# Surrogate-model predictions for known or invented materials (not first-principles results)

We ran ML-r2SCAN+rVV10 on C17H17Br3O3 (P-1) and found that its E_f is -0.15 eV atom⁻¹. When a (10-14)-oriented surface of TiTaSi2 (P-3m1) is calculated with ML-r²SCAN, the r2SCAN-calculated adsorption energy E_ads for OH is -1.59 eV. We ran ML-r2SCAN+rVV10 on amorphous 37.2Sc2O3-43.8TeO2-8.8Al2O3-10.2TiO2 (mol%) (remark: a learned potential made the glass) and found that its mass density is 4.40 g/cc. We ran ML-r²SCAN on SrCu2Al5 (Immm) and found that its Drude plasma frequency calculated with r2SCAN is 5.07 eV. We ran ML-r²SCAN on La2NiZnAs2O2 (P-4m2) and found that its E_f is -2.02 eV atom⁻¹. When NiSi(001) on top of Mg(0001) is calculated with ML-r2SCAN+rVV10 (remark: this method failed a lab check), the ideal work of separation (W_sep) is 2.13 J m-2. We ran ML-r2SCAN+rVV10 on a (010)-oriented surface of ZnGe2I6 (Fdd2) and found that its surface formation energy is 0.18 J m-2. We ran ML-r2SCAN+rVV10 on a-Sb14Ta11Se75 (remark: a learned potential made the glass) and found that its mass density is 5.21 g/cc. When CsLiMgH4 (P6_3mc) is calculated with ML-r²SCAN, the average electron effective mass is 0.62 mₑ. When Sc4CdPbI4 (R-3m) is calculated with ML-r2SCAN+rVV10, the bulk modulus B0 is 26.5 GPa. We ran ML-r²SCAN on AuGeTe (P3m1) and found that its bulk resistivity at room temperature is 18.6 μΩ·cm. When substitutional Cl on the F site in Tl2HgF4 (Cmmm) is calculated with ML-r2SCAN with HSE06 band edges (remark: further charges may be stable), the ε(+1/0) − Ev is 0.56 eV.